Surrogate-model predictions

ZrO2 (P21/c), Ca(Zr) diffusing via V(Zr) in charge state -6, monoclinic by ML-predicted r2SCAN → migration energy 2.45 eV
Sc2O3, Mo(i)(+2), bixbyite by ML-r2SCAN → migration barrier 2.12 eV
SiGe, ordered as zinc blende (the real alloy is random), nearest-neighbour configuration of Au substituting for Si and a vacant Si site by ML-estimated HSE06 → binding energy (positive if they attract) (Au_Si(0) + v_Si(-1) → Au_Si–v_Si(-1)) 0.79 eV
zinc-blende ZnS, Cl interstitial beside a La atom occupying a Zn site by ML-predicted HSE06 (remark: shallow levels aren't counted) → +1/0 thermodynamic level below the CBM 2.68 eV
wurtzite AlN, C_N substitutional defect adjacent to the Be interstitial by surrogate HSE06 → charge-neutral pair binding energy 2.88 eV
3C-silicon carbide (F$\bar{4}$3m), vanadium-on-silicon substitution next to a boron-on-carbon substitution by ML-estimated HSE06 → association energy (B$_{\mathrm{C}}^{0}$ + vanadium$_{\mathrm{Si}}^{+}$ -> (B$_{\mathrm{C}}$–vanadium$_{\mathrm{Si}}$)$^{+}$, positive if bound) 0.47 eV
NiSi (Pnma), manganese hopping via vacancies, orthorhombic, on Si's site, paired with a vacancy of Si by estimated r2SCAN → hopping barrier for long-range diffusion 1.78 eV
GaSb (F-43m), Au migration by the interstitial mechanism, zinc-blende, charge +1 by ML-r2SCAN → migration barrier 0.32 eV
cubic InP (F-43m), Sc at a site normally held by In and an extra Mn atom between lattice sites side by side by ML-predicted HSE06 → charge-neutral pair binding energy 0.17 eV
wurtzite BeO (P63mc), first-neighbour pair formed by a single Fe interstitial and Na at an interstitial site by ML-predicted HSE06 (remark: shallow levels aren't counted) → ε(+4/+3) measured down from the conduction band edge 8.57 eV
In2O3, W in interstitial configuration with charge +6, bixbyite by ML-estimated r2SCAN → migration energy 1.99 eV
Al2O3 (C2/m), Ge_int [-2], θ-phase by ML-estimated r2SCAN → kinetic barrier to long-range diffusion 0.62 eV